According to ML-r2SCAN+rVV10, a (0001)-oriented AuRhGaBa2 surface [#162] has a work function of 2.39 eV.
At the ML-r2SCAN level, K3RbCu2P2 [R3] shows an electronic permittivity of 5.65.
According to ML-r2SCAN, a (110)-oriented AgLi surface [#221] has a surface energy of 0.71 J/m2.
According to ML-r2SCAN on a learned potential's paths, O vacancy diffusion in copper bismuth oxide (Bi2CuO4) [#130] (ion charge: -2, path: the easiest) has a migration barrier of 0.65 eV.